Machine-learning estimates, not calculations

Q: What does ML-estimated r2SCAN+rVV10 give for hexagonal Pt2B (0001) on top of cubic SrS (100) (remark: this method failed a lab check: work of separation)?
A: The work of separation is 1.35 J/m².

Q: What does ML-estimated r2SCAN+rVV10 give for orthorhombic Pt2Ge3 (100) on top of MAX-phase Ti2AlN (10-10)?
A: The work of separation is 2.31 J/m².

Q: What does ML-estimated r2SCAN+rVV10 give for cubic RbAu (100) on top of cubic MgAl2O4 (100)?
A: The work of separation is 1.61 J/m².

Q: What does ML-estimated r2SCAN+rVV10 give for trigonal Ag2F (01-11) on top of cubic KHgF3 (110) (remark: this method failed a lab check: work of separation)?
A: The work of separation is 0.87 J/m².

Task: estimate the ML-estimated r2SCAN+rVV10 result for F-43m CdSe(111)A on P-3m1 MgI2(0001).
Answer: work of separation 0.23 J/m²

Q: What does ML-estimated r2SCAN+rVV10 give for CsCl-type YbIn (111) on top of tetragonal Sr2ZnN2 (001) (remark: this method failed a lab check: work of separation)?
A: The work of separation is 0.98 J/m².

Q: What does ML-estimated r2SCAN+rVV10 give for orthorhombic CuTe (001) on top of monoclinic Y2SiO5 (11-1) (remark: this method failed a lab check: work of separation)?
A: The work of separation is 0.37 J/m².

Q: What does ML-estimated r2SCAN+rVV10 give for β-WP2 (010) on top of hexagonal Sr (10-11)?
A: The work of separation is 2.01 J/m².

Q: What does ML-estimated r2SCAN+rVV10 give for P6/mmm TaB2(10-11) on P63/mmc Ti2AlC(0001)?
A: The work of separation is 4.64 J/m².

Task: estimate the ML-estimated r2SCAN+rVV10 result for P-6m2 WC(10-10) on C2 Ni5Ge3(100).
Answer: work of separation 4.15 J/m²

Q: What does ML-estimated r2SCAN+rVV10 give for perovskite CaSnO3 (100) on top of tetragonal WO3 (001)?
A: The work of separation is 1.07 J/m².

Q: What does ML-estimated r2SCAN+rVV10 give for orthorhombic TiSi (001) on top of hexagonal Ho (10-11)?
A: The work of separation is 2.94 J/m².

Q: What does ML-estimated r2SCAN+rVV10 give for orthorhombic Sc2Se3 (001) on top of orthorhombic PdS2 (001)?
A: The work of separation is 0.41 J/m².

Q: What does ML-estimated r2SCAN+rVV10 give for tetragonal Cr5B3 (112) on top of rhombohedral Bi2Te2Se (0001) (remark: this method failed a lab check: work of separation)?
A: The work of separation is 2.47 J/m².

Task: estimate the ML-estimated r2SCAN+rVV10 result for orthorhombic MoP2 (111) on top of tetragonal YSi2 (001).
Answer: work of separation 1.93 J/m²

Task: estimate the ML-estimated r2SCAN+rVV10 result for R-3m B13C2(0001) on Pnnm CrB4(001).
Answer: work of separation 4.88 J/m²